Estimates, from a fitted model

# ML-estimated Debye temperature [kelvin]; ML-estimated energy of formation [eV/at.]
CuIr2Te3.88S0.12 is 159, -0.27
Fe2.2Pd0.8Al is 364, -0.32
CaPtO is 301, -1.97
FNi is 387, -1.41
PrRe3Au is 233, -0.13
YNi6Ge6 is 415, -0.45
PdC (palladium monocarbide) is 352, 0.23
TaSe0.99S1.01 is 212, -1.06